Properties predicted by machine learning for known or invented materials.

ML-r²SCAN run on tetragonal GdCu2Sn2 (space group P4/nmm) finished: estimated bandgap = 0.00 eV